# Properties predicted by machine learning for possibly hypothetical materials

When Sr4CeMgAgSn6 [C2/m] is calculated with ML-r²SCAN, the volume-normalised absorption cross-section of a small spherical particle in water over 700–1350 nm is 4.98 μm²/μm³.

We ran ML-r²SCAN on Y₂CuP₃Zn₄ [P4̄m2] and found that its volume-normalised absorption cross-section of a small spherical particle in water over 700–1350 nm is 5.33 μm²/μm³.

When Sc₄PtAl [F4̄3m] is calculated with ML-r²SCAN, the volume-normalised absorption cross-section of a small spherical particle in water over 700–1350 nm is 5.17 μm²/μm³.

We ran ML-r²SCAN on TaMg₂In₅ [I4/mmm] and found that its volume-normalised absorption cross-section of a small spherical particle in water over 700–1350 nm is 3.56 μm²/μm³.

When Sc₂ZrPd₅ [R3] is calculated with ML-r²SCAN, the volume-normalised absorption cross-section of a small spherical particle in water over 700–1350 nm is 6.07 μm²/μm³.

We ran ML-r²SCAN on AcNi2B2C [Cmmm] and found that its volume-normalised absorption cross-section of a small spherical particle in water over 700–1350 nm is 6.51 μm²/μm³.

We ran ML-r²SCAN on Co₄PtS₈ [C2/m] and found that its volume-normalised absorption cross-section of a small spherical particle in water over 700–1350 nm is 4.23 μm²/μm³.

We ran ML-r²SCAN on Mg₄MoZn₃ [P4/mmm] and found that its volume-normalised absorption cross-section of a small spherical particle in water over 700–1350 nm is 3.35 μm²/μm³.

We ran ML-r²SCAN on Ba₃La₄In₄Si₆ [P1̄] and found that its volume-normalised absorption cross-section of a small spherical particle in water over 700–1350 nm is 5.49 μm²/μm³.

We ran ML-r²SCAN on ZrMg₂Pt [P4₂/mmc] and found that its volume-normalised absorption cross-section of a small spherical particle in water over 700–1350 nm is 4.89 μm²/μm³.

We ran ML-r²SCAN on YbErNb₄Ni₂ [P2/m] and found that its volume-normalised absorption cross-section of a small spherical particle in water over 700–1350 nm is 3.93 μm²/μm³.

When LaScGa₄Re₄Pt₄ [P2₁/m] is calculated with ML-r²SCAN, the volume-normalised absorption cross-section of a small spherical particle in water over 700–1350 nm is 3.96 μm²/μm³.

When Mg₂Pd₃Ca [R3̄m] is calculated with ML-r²SCAN, the volume-normalised absorption cross-section of a small spherical particle in water over 700–1350 nm is 4.94 μm²/μm³.

We ran ML-r²SCAN on Ti₂₃Al₁₅PtAu₇ [P4/mmm] and found that its volume-normalised absorption cross-section of a small spherical particle in water over 700–1350 nm is 4.97 μm²/μm³.

When MgRu₂PtRh₂ [Cmmm] is calculated with ML-r²SCAN, the volume-normalised absorption cross-section of a small spherical particle in water over 700–1350 nm is 2.06 μm²/μm³.

When Ru₂VIn [Fm3̄m] is calculated with ML-r²SCAN, the volume-normalised absorption cross-section of a small spherical particle in water over 700–1350 nm is 1.57 μm²/μm³.